Estimated by a model fitted to DFT

* film of Fm-3m Ir(111) on I4/mmm NbPd3(101): ML-predicted r2SCAN+rVV10 interface separation energy 5.5 J/m^2
* film of P63mc AlN(10-10) on P2/c MgWO4(010): ML-predicted r2SCAN+rVV10 interface separation energy 1.95 J/m^2
* film of Fm-3m Cu(111) on R-3m SrCN2(01-12): ML-predicted r2SCAN+rVV10 (remark: this method failed a lab check: work of separation) interface separation energy 0.85 J/m^2
* film of P-3m1 PtSe2(0001) on Pnnm CuSe2(001): ML-predicted r2SCAN+rVV10 interface separation energy 0.35 J/m^2
* LaInO3(001) (orthorhombic perovskite type)/Na(110) interface: ML-predicted r2SCAN+rVV10 (remark: this method failed a lab check: a work of adhesion's change between two substrates) work of interfacial separation per unit area 1.16 J/m^2
* film of Fd-3m Bi2Ru2O7(110) on C2/m Hf2Te(100): ML-predicted r2SCAN+rVV10 interface separation energy 3.51 J/m^2
* film of P6422 TaSi2(0001) on Fm-3m SrF2(110): ML-predicted r2SCAN+rVV10 (remark: this method failed a lab check: work of separation) interface separation energy 0.97 J/m^2
* film of C2/m CoGe(001) on P63/mmc Ti2AlN(0001): ML-predicted r2SCAN+rVV10 interface separation energy 4.56 J/m^2
* O-terminated PtCoO2(0001) (delafossite type)/K(110) interface: ML-predicted r2SCAN+rVV10 (remark: this method has passed no lab check, and failed one on pairs that react) work of interfacial separation per unit area 2.74 J/m^2
* film of P-31m BaSb2O6(10-12) on C2/c CaAl4O7(110): ML-predicted r2SCAN+rVV10 interface separation energy 1.99 J/m^2
* F-43m BN(100) on Pna21 MgSiN2(010): ML-predicted r2SCAN+rVV10 interface separation energy 4.61 J/m^2
* P63mc InN(10-10) on Pnnm InS(101): ML-predicted r2SCAN+rVV10 interface separation energy 1.35 J/m^2
* film of P63/m Si3N4(0001) on P-3m1 CaMg2As2(0001): ML-predicted r2SCAN+rVV10 interface separation energy 2.54 J/m^2
* film of P4/mcc NbTe4(100) on Imma BaAg2(011): ML-predicted r2SCAN+rVV10 interface separation energy 1.15 J/m^2
* Ni(111) on Mo2C(110) (ζ-Fe2N structure): ML-predicted r2SCAN+rVV10 (remark: this method has passed no lab check, and failed one on pairs that react) work of interfacial separation per unit area 3.94 J/m^2
* film of P63/mcm Sc5Si3(10-10) on Pm-3m BaMoO3(100): ML-predicted r2SCAN+rVV10 interface separation energy 3.26 J/m^2
* Fm-3m PtSn2(111) on F-43m GaAs(110): ML-predicted r2SCAN+rVV10 (remark: this method failed a lab check: work of separation) interface separation energy 0.71 J/m^2
* film of C2/m Ta2Te3(20-1) on Fm-3m RbI(100): ML-predicted r2SCAN+rVV10 (remark: this method failed a lab check: work of separation) interface separation energy 0.23 J/m^2
* film of R-3m Sb(0001) on R-3 ZnPdF6(01-12): ML-predicted r2SCAN+rVV10 (remark: this method failed a lab check: work of separation) interface separation energy 0.87 J/m^2
* film of Fm-3m Ni(110) on I4/mmm Bi2O2Se(103): ML-predicted r2SCAN+rVV10 (remark: this method failed a lab check: work of separation) interface separation energy 1.93 J/m^2
* Ba(110) on SrVO3(110) (cubic perovskite structure): ML-predicted r2SCAN+rVV10 (remark: this method has passed no lab check, and failed one on pairs that react) work of interfacial separation per unit area 1.47 J/m^2
* film of Fm-3m Au(100) on P-3m1 La2O2S(0001): ML-predicted r2SCAN+rVV10 (remark: this method failed a lab check: work of separation) interface separation energy 0.85 J/m^2
* film of Im-3m Li(110) on Ibam Ba2ZnSb2(010): ML-predicted r2SCAN+rVV10 (remark: this method failed a lab check: work of separation) interface separation energy 0.7 J/m^2
* film of Pnma PtSi(011) on P-3m1 La2O2S(0001): ML-predicted r2SCAN+rVV10 (remark: this method failed a lab check: work of separation) interface separation energy 1.64 J/m^2